Estimated by a model fitted to DFT

{"formula": "Ce(111) on VN(001) (rock salt structure)", "xc": "ML-estimated r²SCAN+rVV10", "remark": "this method has passed no lab check, and failed one on pairs that react", "work of separation [J/m²]": 2.6}